Approximate values from a learned model for materials that may not exist (not simulated directly):

We ran ML-r2SCAN meta-GGA on Pt₅Cu₂Ag [I4/mmm] and found that its 650 nm reflectance is 72 %.
We ran ML-r2SCAN meta-GGA on ScZrSnC [P-3m1] and found that its 650 nm reflectance is 52 %.
When α-PtBi₂ is calculated with ML-r2SCAN meta-GGA, the 650 nm reflectance is 62 %.
We ran ML-r2SCAN meta-GGA on Zr₆Fe₅ [Immm] and found that its 650 nm reflectance is 56 %.
We ran ML-r2SCAN meta-GGA on SrIrAl₄ [Pmma] and found that its 650 nm reflectance is 51 %.
When NbPt₁₂Al₃ [P4/mmm] is calculated with ML-r2SCAN meta-GGA, the 650 nm reflectance is 60 %.
We ran ML-r2SCAN meta-GGA on Y₆P₂OS₃ [C2/m] and found that its 650 nm reflectance is 54 %.
When Ni₆AuZnC₂ [Fm-3m] is calculated with ML-r2SCAN meta-GGA, the 650 nm reflectance is 51 %.